Output of a DFT surrogate for materials that may not exist

CaZr(BO3)2 (P21/c) / ML-r²SCAN / isotopically pure average lattice thermal conductivity at 300 K (r2SCAN, BTE) 5 W m-1 K-1
B2Co3Ti (P6/mmm), Ti vacancy hopping, path: the easiest / ML-r2SCAN on a learned potential's paths / E_m 2.8 eV
AuS3ScSr (P21/m) / ML-r²SCAN / bulk modulus K 59 GPa
orthorhombic perovskite-type LaInO3(001) covered by NiAl(110) / ML-r2SCAN+rVV10 with HSE06 band edges / electron barrier height 1.3 eV
Mn2O14SnV4 (Pbam) / ML-r2SCAN+U / m_h 6 m_e
Sb3Hf deposited on amorphous HfSiO4, with 2 interfacial O atoms per nm² / ML-r²SCAN (remark: a learned potential made the glass) / W_sep (unrelaxed) 1.2 J/m²
Bi8CoPt3(10-2) slab (P2/m) / ML-RPBE / surface energy per unit area 0.4 J/m²
Eu2Ge6HoRu6 (P-3m1) / ML-r²SCAN / formation energy -0.6 eV atom⁻¹
PPd12Y4 (Im-3m) / ML-r²SCAN / predicted electronic band gap 0.0 eV
TlMn on amorphous Al2O3 / ML-r²SCAN (remark: a learned potential made the glass) / W_sep (unrelaxed) 0.3 J/m²
BeCu contact on Si(001) / ML-r2SCAN with HSE06 band edges (remark: this method failed a lab check) / electron barrier height 0.5 eV
WO(PO4) (C2/c) / ML-r2SCAN+U / shear modulus 60 GPa
C6Sc6U (R-3) / ML-r²SCAN / predicted electronic band gap 0.1 eV
O12Se3Yb2 (Fm-3m), Se hopping between interstitial positions, ion charge: 3, path: the easiest / ML-HSE06 on a learned potential's paths / E_m 1.1 eV
Cu2MoBr6 (C2/m) / ML-r2SCAN+U+rVV10 / predicted electronic band gap 0.0 eV
Mo (Im-3m), dilute Cu solute / ML-r²SCAN / solution energy referenced to the solute's elemental chemical potential 1.1 eV
amorphous Al49Ta42Bi9 oxide / ML-r2SCAN+rVV10 (remark: a learned potential made the glass) / formation energy E_f -3.0 eV atom⁻¹
CrIr deposited on amorphous HfO2, with 4.5 interfacial O atoms per nm² / ML-r²SCAN (remark: a learned potential made the glass; this method failed a lab check) / effective metal work function 4.8 eV
Co2CsCuGa2Te6 (Aea2) / ML-r2SCANh / formation energy -0.5 eV atom⁻¹
Ge29MgSe10Te21 (P2/c) / ML-r2SCAN+rVV10 / predicted electronic band gap 0.3 eV
tungsten disulfide (P63/mmc), Cl-for-S substitution (Cl_S) / ML-r²SCAN (remark: further charges may be stable) / (0/-) thermodynamic transition level above the valence band edge 1.5 eV
Ba0.5Ca0.5TiO3/PbTiO3, strained to NdScO3 (001) / an ML model of a dielectric-dependent hybrid+SOC (remark: this method failed a lab check) / conduction band lineup (second layer measured from the first layer) 0.0 eV
InTaO3 (Fd-3m) / ML-r²SCAN / formation energy -2.4 eV atom⁻¹
amorphous Zr0.8Ta0.2O2.1/GaN gate stack / ML-r2SCAN with hybrid band edges (remark: a learned potential made the glass; this method failed a lab check) / conduction band lineup (insulator measured from the semiconductor) 1.3 eV
PbPtSe3 (Cmcm) / ML-r2SCAN+rVV10 / Drude plasma frequency 1.2 eV
Ag2CdS4Sn(102) slab (I-42m) / ML-BEEF-vdW, on RPBE's structures / E_ads of OOH (BEEF-vdW) 3.8 eV
YInAl2O6 (Pmn21) / ML-r²SCAN / shear modulus 114 GPa
SrO-terminated cubic perovskite-type SrTiO3(001) covered by Al(001) / ML-r2SCAN+rVV10 with HSE06 band edges / electron barrier height 0.1 eV
monolayer PtTe2 in contact with Td-MoTe2 / ML-r2SCAN+rVV10 with HSE06 band edges (remark: this method failed a lab check) / electron barrier height 0.8 eV
Mn2Mo2O10Zr (Pmm2) / ML-r2SCAN+U and HSE06 / total (electronic + ionic) dielectric constant 24
WSe2(0001) (P63/mmc)/Bi2MgO6(110) (P42/mnm) interface / ML-r2SCAN+rVV10 (remark: this method failed a lab check) / work of separation 0.6 J/m²
Fe3Gd3O5S12Ti3 (P1) / ML-r2SCAN+U / formation energy -1.8 eV atom⁻¹